Quick answer: ordered Cs$_{0.5}$Rb$_{0.5}$F has a room-temperature ML-estimated modulus of rigidity of 9.6 gigapascals.
Quick answer: Zn$_{0.592}$Co$_{0.148}$Fe$_{0.18}$Cd$_{0.08}$Al$_{1.99}$O$_4$ has a room-temperature ML-estimated modulus of rigidity of 97 gigapascals.
Quick answer: Ca0.01CrO3Y0.99 has a room-temperature ML-estimated modulus of rigidity of 107 gigapascals.